- manganese phosphorus trisulfide (MnPS3) [R-3], Sb_P: ML-HSE (remark: further charges may be stable) (1+/0) level relative to the valence band maximum 0.47 eV
- N7Nb8O9 [Pmm2]: ML-r²SCAN bulk modulus B 199 GPa
- (10-10)-oriented AlC4Ti8 surface [P63/mmc]: ML-r²SCAN work function 3.87 eV
- tin in ruthenium at 650 K: ML-r²SCAN Gibbs energy of GB segregation -0.69 eV
- InxGa1−xAs (x = 0.25)/ZnSe heterostructure, (001) orientation, at the in-plane lattice constant of GaAs: ML-HSE06 with spin–orbit coupling (remark: this method failed a lab check) electron barrier from In0.25Ga0.75As into ZnSe 0.36 eV
- barium tetratitanate (BaTi4O9) [Pmmn], Br_O: ML-HSE (remark: further charges may be stable) (1+/0) level relative to the valence band maximum 3.82 eV
- Ti2V3In3W4 [P4/mmm], (110) surface: ML-r²SCAN surface energy per unit area 2.00 J m-2
- LaAlO3(110) (Pm-3m)/ZrW2(111) (Fd-3m): ML-r2SCAN+rVV10 (remark: this method failed a lab check) ideal work of separation (W_sep) 2.66 J m-2
- CsPbBr3(110) (Pm-3m)/MoS2(0001) (P63/mmc) stack: ML-r2SCAN+rVV10 with HSE06 band edges hole barrier from CsPbBr3 into MoS2 0.46 eV
- BaCa5Te6 [C2/m], Li_Ca, in the growth limit that most favours this defect: ML-r2SCAN+rVV10 with HSE06 band edges (remark: further charges may be stable) energy of defect formation with the Fermi level at the gap centre 0.09 eV
- (0001)-oriented AuHf3 surface [P-6m2]: ML-RPBE H adsorption energy (RPBE) -0.91 eV
- AgH4NO2Se6 [P21/c]: ML-HSE predicted VBM–CBM gap 2.28 eV
- HPS2 [Pna21]: ML-r2SCAN, over all directions electron effective mass 1.45 m_e
- ZrNi2Ga in contact with Si(100): ML-r²SCAN interface energy E_int 0.14 J m-2
- F18K2OV3W [Cm]: ML-r2SCAN+U effective mass of holes 24.0 m_e
- Zr [P63/mmc], dilute Ru solute: ML-r²SCAN solution energy relative to the elemental solute 0.43 eV